These calculated values have been blurred a little, so none is exact

At the approximate HSE06 level, interstitial fluorine diffusion in TiO2 (I41/amd) (anatase, charge +1) (remark: At the highest saddle the closed shell isn't the lowest electronic state) shows an energy barrier for diffusion (excluding formation) (within the (0 0 1) plane) of 2.98 eV.

At the approximate HSE06 level, W(i)(+2) in Si2N2O (Cmc21) (orthorhombic, unpaired electrons: 2) (remark: If the spin changes on the way, to 4 unpaired electrons, the barrier in r2SCAN could be as low as 0.76 eV; If the spin changes on the way, to 4 unpaired electrons, the barrier in HSE06 could be as low as 0.77 eV) shows a kinetic barrier to long-range diffusion (along [0 0 1]) of 1.06 eV.

At the approximate r2SCAN level, Cu atom at an interstitial site, q = +1 in zinc-blende CdTe shows a migration barrier (in all three dimensions) of 0.15 eV.

At the approximate r2SCAN level, H(i) in charge state +1 in HfZrO4 (ordered ferroelectric) shows a rate-limiting migration barrier (within the (0 1 0) plane) of 1.03 eV.

At the approximate r2SCAN level, the He interstitial in bcc Nb shows an activation energy for migration (in all three dimensions) of 0.6 eV.

According to approximate r2SCAN, P on interstitial sites in the -1 charge state in GaSb (F-43m) (zinc-blende) (remark: The final single points moved r2SCAN's barrier by +0.25 eV, so it depends on the k-points, or on which electronic state a run finds) has a migration enthalpy (in all three dimensions) of 0.91 eV.

At the approximate r2SCAN level, F migration by the interstitial mechanism in SnO2 (P42/mnm) (rutile, charge -1) shows a migration energy (along [0 0 1]) of 0.56 eV.

According to approximate r2SCAN, Zr in interstitial configuration in charge state +4 in fluorite CaF2 (remark: 2 of the search's elastic bands or relaxations gave no result, which could hide a lower path; In r2SCAN a form with the displaced host atom further from the guest, or the host further rearranged, lies up to 0.8 eV below the lowest compact form; The r2SCAN search in 324 sites also met a path whose top is at only about 2.4 eV; The lowest form's or the saddle's largest moves, in the smaller cell and then in HSE06, add up to over 0.8 Å, so HSE06's value is less sure) has a kinetic barrier to long-range diffusion (in all three dimensions) of 2.85 eV.

At the approximate HSE06 level, Ta_i carrying total charge +1 in SiGe, ordered as zinc blende (the real alloy is random) (unpaired electrons: 2) shows a migration energy (in all three dimensions) of 1.79 eV.